Wherever a method is named below, the value is a machine-learned estimate of what it would give, not a calculation or measurement. Some random noise has been added.

ML-predicted HSE06 | silicon containing an interstitial Mn atom and La on a host lattice site as nearest neighbours | pair binding strength (energy by which the neutral pair lies below its separate neutral constituents) | 2.2 eV
With exchange and correlation described by ML-predicted HSE06, the defect-pair binding energy for a single Au interstitial paired with the Li interstitial at nearest-neighbour distance in θ-Al2O3 (remark: all defects neutral) is 3.2 eV.
Going by ML-predicted r2SCAN, the relaxed work of adhesion for Pt(111) deposited over 1.2e15 atoms/cm² of Zr on Al2SiO5(101) (andalusite structure) (remark: not checked against measurements) should be 0.3 J/m².
With ML-predicted r2SCAN, the relaxed work of separation (impurity left on the energetically preferred surface) for the interface between Bi(0001) and NiSi(210) (MnP structure) containing 10.0 atoms/nm² of B (remark: not checked against measurements) is about 0.38 J/m2.
